These calculated values have been blurred a little, so none is exact.

Approximate r²SCAN+rVV10 with HSE06 band edges conduction-band edge of the film above that of the substrate for the Fm3̄m MgSe(100)/Pnma YScO₃(001) heterointerface: -2.28 eV.
With approximate PBE0, the transition level ε(+1/+2) measured from the VBM for a Si-for-Zr substitution paired with a Sc-for-Zr substitution (SiZr–ScZr) in monoclinic zirconia (P2₁/c, monoclinic) (remark: the host may rearrange around Sc_Zr–Si_Zr(+1); the host may rearrange around Sc_Zr–Si_Zr(+2)) is about 0.83 eV.
The short answer is that the approximate r²SCAN (VASP, relaxed, spin orbit: False) Φ_Bn shift for a substitutional indium impurity at the a-Ti₀.₃₃(Si,Ge)0.67-on-Si₀.₅Ge₀.₅ contact (sample 3, atomic plane 1, Si site 1, first shell of 1 Ge and 3 Si) is about 0.26 eV.
With exchange and correlation described by approximate DFT (r2SCAN), the E_m (3D) for H migration by the interstitial mechanism in SrTiO3 (I4/mcm, tetragonal, charge +1) is about 0.24 eV.
Result for Mg(OH)2 on SnSe2 (remark: unreliable, as it has next to no gap), approximate r²SCAN+rVV10 with HSE06 band edges level, conduction-band edge of the top layer above that of the bottom layer: 3.5 eV.
The approximate DFT (r2SCAN) functional places the GB segregation energy E_seg per defect for a Σ13(320) CSL boundary in Cu with solute S placed interstitially at site no. 1 at about -0.9 eV.
The approximate hybrid DFT (HSE06) number for the E_bind for B_C′ + Si_C× ⇌ (B_C–Si_C)′ (positive = bound) of a Si-on-C antisite paired with a B-for-C substitution (SiC–BC) in 4H-silicon carbide (P6₃mc, hexagonal) is about 0.3 eV.
The approximate hybrid DFT (HSE06) data give the E_bind for Fermi level at the conduction band minimum (positive = bound) for a N-for-O substitution paired with a Ge-for-La substitution (NO–GeLa) in hexagonal lanthanum oxide (P3̄m1, trigonal) (remark: some electrons of Ge_La–N_O(-4) may be the host's own) as 0.7 eV.
With exchange and correlation described by approximate DFT (r2SCAN), the vacancy formation energy (E_vf) for diffusion of Ni-site Au via Ni vacancies in fcc nickel (Fm3̄m, cubic) is about 1.4 eV.
